Rough figures, taken from calculations and perturbed at random.

In the case of a substitutional Al impurity at the Ga site next to a substitutional S impurity at the O site (Al_Ga–S_O) in monoclinic gallia, the ε(0/2+) − Ev from approximate PBE0 is 2.0 eV.
We report the approximate HSE06 ε(0/+) − Ev for a substitutional F impurity at the O site next to a substitutional Mg impurity at the In site (F_O–Mg_In) in bixbyite indium sesquioxide as about 0.95 eV.
The ε(−/0) − Ev for a substitutional Ge impurity at the Si site next to an O self-interstitial (Ge_Si–O_i) in alpha-quartz silicon(IV) oxide, according to approximate HSE06, is about 4.20 eV.
The approximate HSE06 result for the Ec − ε(0/2+) of a substitutional N impurity at the O site next to a substitutional Zn impurity at the Al site (N_O–Zn_Al) in α-aluminium oxide (R-3c) is about 6.1 eV.
For Mo migration by the vacancy mechanism in Ti (P63/mmc, hcp, on Ti's site, paired with a vacancy of Ti), we find the approximate r2SCAN vacancy formation energy to be about 2.9 eV.
We consider S substituting for Ge or Si at the Si0.75Ge0.25/Si(001) heterointerface (at a coverage of 1.69 × 10¹⁴ atoms cm⁻²) (remark: the alloy is an ordered stand-in), for which the approximate HSE06 ΔE vs. main interface site (Si site, Si interior) is 0.06 eV.
The approximate r²SCAN+rVV10 with HSE06 band edges barrier height for holes going from the film to the substrate for Fm-3m BaO(100) on I-4 InPS4(100) is 1.70 eV.
Our approximate r2SCAN estimate of the lowest site segregation energy ΔE_seg for Bi in Au at 750 K is -0.75 eV.
Question: For Bi substituting for Ge or Si at the Si0.75Ge0.25/Si(110) heterointerface (at a coverage of 1.19 × 10¹⁴ atoms cm⁻²) (remark: the alloy is an ordered stand-in), what is the relative energy (Ge site in bulk-like Si0.75Ge0.25 vs. main interface site) in approximate HSE06? Answer: 0.00 eV.
Question: For Na migration by the vacancy mechanism in MgO (Fm-3m, rock-salt, on Mg's site, paired with a vacancy of Mg, charge -3) (remark: The guest and the vacancy have formal charges of one sign, so they may repel, and be kept together only by the definition), what is the 3D migration barrier in approximate r2SCAN? Answer: about 1.91 eV.
The approximate r2SCAN result for the relative energy of the most stable configuration found at 4.52 Å separation (q = -1, closest pair set to zero) of Al on a lattice site next to Ge on a lattice site (Al_Si–Ge_Si) in diamond cubic elemental silicon (Fd-3m) is 0.04 eV.
What does approximate r²SCAN+rVV10 give for the unrelaxed work of adhesion of Rh(111)/MoSSe monolayer (Se side down)? 1.46 J/m^2.
Turning to O replacing As at the interface between In0.5Al0.5As and the In0.5Ga0.5As(001) substrate (at a coverage of 1.44 × 10¹⁴ atoms cm⁻²), the approximate r2SCAN relative energy (As site in bulk-like In0.5Al0.5As vs. main interface site) amounts to about 0.01 eV.
Turning to Hf5Ge3 on 3C-SiC(110) (remark: this method failed its lab check), the approximate r²SCAN with HSE06 band edges ΦBn amounts to 0.70 eV.
The E_seg (relative to bulk GaN) obtained with approximate HSE06 for substitutional B on the Al or Ga site at the AlN/GaN(0001) heterointerface (at a coverage of 2.85 × 10¹⁴ atoms cm⁻²) is 0.0 eV.
The approximate HSE06 Eb for neutral defects (> 0 is attractive) for a substitutional Al impurity at the Zr site next to a substitutional W impurity at the Hf site (Al_Zr–W_Hf) in ordered Hf0.5Zr0.5O2 (Pc, alloy with ordered site occupancy) is about 2.83 eV.
Method: approximate r²SCAN+rVV10 with HSE06 band edges; property: barrier height for holes going from the film to the substrate; structure: Pca21 ZrO2(100) on P21/m HfSe3(001); value: about -1.96 eV.
For reference, the approximate HSE06 Eb for C_O^2+ + C_O^2+ → (C_O–C_O)^4+ (> 0 is attractive) for a substitutional C impurity at the O site next to a substitutional C impurity at the O site (C_O–C_O) in bixbyite indium sesquioxide (Ia-3) (remark: a level of C_O–C_O may be missing) is 3.10 eV.
